Neural-network predictions for known or invented materials (not first-principles results)

ML-r²SCAN with HSE06's shift run on a-PO1.88N0.41 (remark: a learned potential made the glass; this method failed a lab check) finished: estimated optical band gap (Tauc) = 6.2 eV
ML-r²SCAN+rVV10 with HSE06 band edges run on Pnma YScO3(001) on Fm-3m Rb2Se(110) finished: valence band discontinuity ΔEv (positive if higher in YScO3) = -1.0 eV
ML-r²SCAN, quasi-harmonic to first order run on Pd2PtAg [R-3m] finished: mean linear thermal expansion coefficient at room temperature from r2SCAN = 12 ppm/°C
ML-r2SCAN run on YBi7V24O72 [C2] finished: clamped-ion permittivity ε∞ computed with the r2SCAN functional = 4.3
ML-r2SCAN run on Y3Mg14Al4 [P4/m, no. 83], Al and Y on each other's sites, charge: 0 finished: formation energy of a close antisite pair = 1.6 eV
ML-r²SCAN with HSE06 band edges run on TiSe deposited on Si(110), with segregated Hf (remark: this method failed a lab check) finished: φBn = 0.4 eV
an ML model of a learned potential run on amorphous Si68In32 oxide finished: density (d) = 3.0 g/cm^3
an ML model of a dielectric-dependent hybrid + spin-orbit coupling run on Y0.5La0.5ScO3/KNb0.25Ta0.75O3 heterojunction, strained to SrTiO3 (001) (remark: this method failed a lab check) finished: conduction band discontinuity ΔEc (positive if higher in KTa0.75Nb0.25O3) = -3.0 eV
ML-r2SCAN run on Ba2PdRhF12 [I4_1/amd, no. 141] finished: formation energy from the elements = -2.6 eV/atom
ML-r²SCAN+rVV10 run on Zn5Si28P4 [P2/m, no. 10] finished: formation energy from the elements = -0.1 eV/atom
ML-r2SCAN run on Ni3SnGe [P-6m2, no. 187], (20-21) facet finished: WF = 4.6 eV
ML-r²SCAN+rVV10 run on Ba6Sb2PN [P2_1/c, no. 14] finished: shear elastic modulus = 15 GPa
ML-r²SCAN with HSE06 band edges run on Ge2OH2 [Cmc21], Si on Ge's site (remark: further charges may be stable) finished: transition level ε(+1/0) measured from the VBM = 0.5 eV
ML-r2SCAN run on Au3Ta on amorphous HfO2 (remark: a learned potential made the glass) finished: rigid work of separation = 1.0 J m⁻²
ML-r2SCAN run on Sc21In24GaFe14Au12 [P4/mmm] finished: electrical resistivity at 300 K = 58 micro-ohm cm
ML-r²SCAN+U run on RbVF6 [C2/m] finished: me* = 19 mₑ
ML-r²SCAN+rVV10 run on K2ZnNp2Se6 [C2/m, no. 12] finished: me* = 8 mₑ
ML-r2SCAN run on Sr2VN3 [C2/c, no. 15] finished: me* = 1.1 mₑ
ML-r2SCAN run on AgZnAsS3 [Cc, no. 9] finished: incompressibility = 46 GPa
ML-r²SCAN with HSE06 band edges run on PtSn2 deposited on Si(001), with segregated Te (remark: this method failed a lab check) finished: φBn = 0.5 eV
ML-HSE06 on a learned potential's paths run on Tm2WO6 [P2_12_12_1, no. 19], Tm(i) migration, ion charge: 3, path: the easiest finished: diffusion energy barrier = 0.9 eV
ML-r²SCAN with HSE06 band edges run on ZnGa2GeAs4 [I-42m], As vacancy (remark: further charges may be stable) finished: transition level ε(+1/0) measured from the VBM = 0.4 eV
ML-r2SCAN run on Y2(CO2)3 [C2/m, no. 12], (100) facet, from the bulk band edges finished: E_vac − E_VBM = 6.4 eV
ML-r²SCAN with HSE06 band edges run on PtSnSe [Pca2_1, no. 29], As incorporated on the Se sublattice (As(Se)) (remark: further charges may be stable) finished: transition level ε(0/−1) measured from the VBM = 0.0 eV